Properties predicted by machine learning:

ML-r2SCAN run on Na2CePN (space group No. 140) finished: electron effective mass along the c axis = 8 m0
ML-r2SCAN run on BaMgCu3F13 (space group No. 97) finished: electron effective mass along the c axis = 6 m0
ML-r²SCAN+U run on SrTiF5 (space group No. 15) finished: electron effective mass along the c axis = 12 m0
ML-r²SCAN+rVV10 run on Sc2ZnGa2Te7 (space group Amm2) finished: electron effective mass along the c axis = 0.9 m0
ML-r2SCAN run on Cs2AlWO4(PO4) (space group No. 73) finished: electron effective mass along the c axis = 7 m0
ML-r²SCAN+rVV10 run on SbSI (antimony sulfoiodide) (space group No. 156) finished: electron effective mass along the c axis = 1.1 m0
ML-r2SCAN run on K8W3S7 (space group No. 148) finished: electron effective mass along the c axis = 3 m0
ML-r2SCAN run on K2MoO2F4 (space group No. 40) finished: electron effective mass along the c axis = 10 m0
ML-r2SCAN run on Pb8Ga6OF32 (space group R-3) finished: electron effective mass along the c axis = 2.3 m0
ML-r2SCAN run on Ba3Ge8N6O10 (space group No. 36) finished: electron effective mass along the c axis = 0.4 m0
ML-r2SCAN run on Zr3Ga3Ge2CO14 (space group P321) finished: electron effective mass along the c axis = 4 m0
ML-r2SCAN run on Ge(TeO4)2 (space group No. 146) finished: electron effective mass along the c axis = 0.3 m0